Rough figures, taken from calculations and perturbed at random

3C-GaP, Cd_Ga-V_P complex
functional: approximate HSE06
remark: v_P can rearrange into a lower defect
fixed-charge binding energy for Cd_Ga(-1) + v_P(+3) → Cd_Ga–v_P(+2): 1.92 eV

HfZrO4 in Pc, La occupying one Zr site with substitutional Al on the Zr site as its nearest neighbour, an ordered alloy
functional: approximate HSE06
remark: the host may rearrange around Al_Zr–La_Zr(0)
neutral-state association energy: 1.62 eV

α-quartz SiO2, one F atom in place of a host O atom and substitutional F on the O site side by side
functional: approximate HSE06
energy released by the reaction F_O(+1) + F_O(+1) → F_O–F_O(+2): -0.86 eV

wurtzite AlN, O_N-O_N complex
functional: approximate HSE06
binding energy (positive if they attract) (O_N(-1) + O_N(-1) → O_N–O_N(-2)): 0.2 eV

4H-SiC, S_Si–V_Si complex in the +1 charge state, unpaired electrons: 1
functional: approximate r2SCAN
migration barrier (within the (0 0 1) plane): 5.59 eV

fluorite CaF2, mobile interstitial As [+3]
functional: approximate HSE06
remark: 3 of the search's elastic bands or relaxations gave no result, which could hide a lower path; r2SCAN's barrier changed by -0.37 eV from the smaller supercell to the larger, so it may not be converged in the cell's size; The lowest form's or the saddle's largest moves, in the smaller cell and then in HSE06, add up to over 0.8 Å, so HSE06's value is less sure
rate-limiting migration barrier (in all three dimensions): 2.53 eV

LaAlO3 in R-3c, As_i in charge state -1, rhombohedral
functional: approximate HSE06
remark: r2SCAN's barrier changed by -0.35 eV from the smaller supercell to the larger, so it may not be converged in the cell's size
migration energy (in all three dimensions): 0.24 eV

wurtzite GaN in P63mc, Zn-on-Ga substitution immediately neighbouring the O_N substitutional defect
functional: approximate HSE06
pair binding energy at total charge 0: 0.91 eV